formula, space group, system, method, remark, result
amorphous Lu0.5Ta0.5O1.45N0.36 on InAs, -, -, ML-r2SCAN with hybrid band edges, a learned potential made the glass; this method failed a lab check, conduction band offset Ec(Lu0.5Ta0.5O1.45N0.36) − Ec(InAs) 2.6 eV
"glassy HfAlZrON (28.9 at.% Hf, 6.7 at.% Al, 1.9 at.% Zr, 44.4 at.% O and 18.1 at.% N)", -, -, ML-r2SCAN+rVV10, a learned potential made the glass, energy of formation -3.0 eV atom⁻¹
PdSb2/O-terminated diamond(001) Schottky contact, -, -, ML-r2SCAN with HSE06 band edges, this method failed a lab check, electron barrier height 2.9 eV
amorphous Mg56Si44 oxide, -, -, ML-r2SCAN with HSE06's shift, a learned potential made the glass; this method failed a lab check, estimated Tauc gap 5.7 eV
monolayer SnSe on RhTe2, -, -, ML-r2SCAN+rVV10 with HSE06 band edges, this method failed a lab check, electron barrier height 1.3 eV
Pt(001) on MgB-ended MgB2(10−14) (aluminium diboride structure), -, -, ML-r2SCAN+rVV10, this method failed a lab check, interface separation energy 4.2 J m⁻²
bilayer TiOCl, -, -, ML-r2SCAN+rVV10, this method failed a lab check, separation energy per unit area 0.22 J m⁻²
Ag2Nb4O11, R-3c, "Ag and Nb on each other's sites, charge: 0", ML-r2SCAN, -, formation energy of a close antisite pair 2.7 eV
tetragonal Au5PdGe (gold palladium germanide), #123, -, ML-HSE06, -, estimated Eg 0.0 eV
tetragonal BaRh2P2 (barium rhodium phosphide), #139, -, ML-r2SCAN, -, estimated Eg 0.0 eV
Li2Y9Ti4Si18, R-3, -, ML-r2SCAN, -, estimated Eg 0.0 eV
"β-In0.5Ga1.5O3–β-Al1.5Ga0.5O3 heterointerface, strained to β-AlGaO3 (−201)", -, -, an ML model of a dielectric-dependent hybrid+SOC, this method failed a lab check, valence band offset Ev(β-In0.5Ga1.5O3) − Ev(β-Al1.5Ga0.5O3) 0.8 eV
"glassy silicon yttrium lithium oxide (Y/(Si+Y+Li) = 0.16, Li/(Si+Y+Li) = 0.12)", -, -, ML-r2SCAN+rVV10, a learned potential made the glass, density (d) 2.8 g/cc
"CdSe0.0625Te0.9375–Hg0.5625Cd0.4375Te heterointerface, strained to CdTe (001)", -, -, ML-HSE06+SOC, this method failed a lab check, conduction band offset Ec(Hg0.5625Cd0.4375Te) − Ec(CdSe0.0625Te0.9375) -0.6 eV
orthorhombic LiTlCl2 (lithium thallium chloride), #63, -, ML-r2SCAN+rVV10, -, mh 0.9 m₀
Nb3Os on GaN(000-1), -, -, ML-r2SCAN with HSE06 band edges, this method failed a lab check, electron barrier height 0.9 eV
monoclinic Ba2Os3O8 (barium osmium oxide), #12, -, ML-HSE06, -, ion-clamped dielectric constant 5.2
P42/mnm Bi2MgO6(100) on Imma MgB7(010), -, -, ML-r2SCAN+rVV10, this method failed a lab check, work of separation per unit area 4.8 J m⁻²
CaTi15Si12O6, P-31m, -, ML-r2SCAN, -, E_form -1.5 eV atom⁻¹
Y4Pt3Ag, R-3m, (0001) surface, ML-r2SCAN, -, surface formation energy 1.1 J m⁻²
orthorhombic UHf4N6 (uranium hafnium nitride), #63, -, ML-r2SCAN, -, bulk modulus 244 GPa
Mg, Fm-3m, dilute Ni solute, ML-r2SCAN, -, E_sol relative to the pure solute element 0.3 eV
cubic Er2MgSe4 (erbium magnesium selenide), #227, Er-site Zr, ML-DD-RSH-CAM, further charges may be stable; 4f levels left out, (+1/0) defect level above the top of the valence band 2.1 eV
orthorhombic Ba2ZnSb2 (barium zinc antimonide), #72, "Zn_{i} diffusion, ion charge: 2, path: the easiest", ML-r2SCAN+rVV10 on a learned potential's paths, -, E_mig 0.8 eV